Estimates, from a fitted model

Columns: ML-estimated elastic constant C44 [GPa]; ML-estimated mean atomic volume [Å³]
Ti0.25Ta0.75C0.91 195, 10.9
Ga0.23Pt3.77 74, 15.1
Pb3CoNb2O9 54, 13.3
Nb3Cu2 (space group I4/mmm) 59, 15.6
Kr0.95H0.05 2.81, 42
Co54Ba23Al23 12.7, 20
Ba0.4Te0.6 11.4, 39
La1.8Pr0.2C3.025 (space group I-43d) 34.1, 17.0
Ti0.48V0.52 38.2, 15.7
Mn0.8Cu0.2F2 32.9, 12.3
Cs4CdBr6 4.83, 40
Ga5Si3 38.2, 19.1
Zn0.25Ga2Ni0.75O4 96, 10.2
KCaTlH4F8 9.9, 13.1
ZrSnO4 85, 11.8
SrBeF4 25.4, 12.6
Al0.8Fe6.32W0.8096Ti0.0704 125, 12.3
O5Si3 19.1, 14.4
Ta0.98Hf0.02C0.99 194, 11.0
Ta3Ge 72, 17.1
Tl3SbI6 9.4, 41
SrSnF6 15.4, 17.2
KNiBr3 5.6, 28
Au0.56Pd0.44 (space group Fm-3m) 61, 15.9
AlRu8 172, 13.7
Rh2RuSn 111, 14.9
Mn0.94V0.06AlCu2 97, 13.2
Y2Ce3ZnO10 60, 13.8
Tb2Zr2O7 92, 13.2
FePSe4 10.8, 24
F2 1.66, 15.2
HfLi3 15.7, 20